{"formula": "Mg6Sb3P", "sg": "Ia-3", "xc": "ML-r2SCAN+rVV10 and r2SCAN", "polaron binding energy for holes [meV]": 24.9}
{"formula": "TmRbSiS4", "sg": "No. 19", "xc": "ML-r2SCAN+rVV10 and r2SCAN", "polaron binding energy for holes [meV]": 110}
{"formula": "AlYBa2S5", "sg": "No. 36", "xc": "ML-DFT-r2SCAN", "polaron binding energy for holes [meV]": 101}
{"formula": "CrZnCsTe3", "sg": "No. 2", "xc": "ML-r2SCAN+rVV10 and r2SCAN", "polaron binding energy for holes [meV]": 17.4}
{"formula": "Bi7Cu5SbSe7Cl19", "sg": "No. 20", "xc": "ML-r2SCAN+rVV10 and r2SCAN", "polaron binding energy for holes [meV]": 68}
{"formula": "AlNbI2", "sg": "No. 5", "xc": "ML-r2SCAN+rVV10 and r2SCAN", "polaron binding energy for holes [meV]": 11.6}
{"formula": "Zr4YK6Se10", "sg": "No. 2", "xc": "ML-r2SCAN+rVV10 and r2SCAN", "polaron binding energy for holes [meV]": 65}
{"formula": "TiBa2Se5", "sg": "No. 14", "xc": "ML-r2SCAN+rVV10 and r2SCAN", "polaron binding energy for holes [meV]": 49}
{"formula": "BT2", "sg": "No. 63", "xc": "ML-DFT-r2SCAN", "polaron binding energy for holes [meV]": 289}
{"formula": "dicalcium diarsenate", "sg": "No. 227", "xc": "ML-DFT-r2SCAN", "polaron binding energy for holes [meV]": 298}
{"formula": "ErKTe2", "sg": "No. 194", "xc": "ML-r2SCAN+rVV10 and r2SCAN", "polaron binding energy for holes [meV]": 32}
{"formula": "Ca5P4", "sg": "Cmce", "xc": "ML-r2SCAN+rVV10 and r2SCAN", "polaron binding energy for holes [meV]": 43}
{"formula": "AlOBr", "sg": "Pmmn", "xc": "ML-r2SCAN+rVV10 and r2SCAN", "polaron binding energy for holes [meV]": 199}
{"formula": "K2Cu6SeS3", "sg": "P-1", "xc": "ML-DFT-r2SCAN", "polaron binding energy for holes [meV]": 33}
{"formula": "BaZn2O3", "sg": "Immm", "xc": "ML-DFT-r2SCAN", "polaron binding energy for holes [meV]": 202}
{"formula": "Ca5Se4S", "sg": "Immm", "xc": "ML-r2SCAN+rVV10 and r2SCAN", "polaron binding energy for holes [meV]": 58}
{"formula": "Ba2SiSn2As2P2", "sg": "No. 122", "xc": "ML-DFT-r2SCAN", "polaron binding energy for holes [meV]": 16.4}
{"formula": "Ag2SiTeS2", "sg": "Imm2", "xc": "ML-r2SCAN+rVV10 and r2SCAN", "polaron binding energy for holes [meV]": 19.9}
{"formula": "ZnSr2As2", "sg": "No. 36", "xc": "ML-DFT-r2SCAN", "polaron binding energy for holes [meV]": 19.3}
{"formula": "InLaSe3", "sg": "No. 113", "xc": "ML-DFT-r2SCAN", "polaron binding energy for holes [meV]": 37}
{"formula": "La2Sn3Te6", "sg": "R-3m", "xc": "ML-r2SCAN+rVV10 and r2SCAN", "polaron binding energy for holes [meV]": 13.7}
{"formula": "AlCo2Nb2Sb", "sg": "No. 14", "xc": "ML-DFT-r2SCAN", "polaron binding energy for holes [meV]": 11.9}
{"formula": "Bi6Te4Se2S3", "sg": "No. 166", "xc": "ML-r2SCAN+rVV10 and r2SCAN", "polaron binding energy for holes [meV]": 12.9}
{"formula": "Mo2Bi3Sc9O24", "sg": "No. 62", "xc": "ML-DFT-r2SCAN", "polaron binding energy for holes [meV]": 289}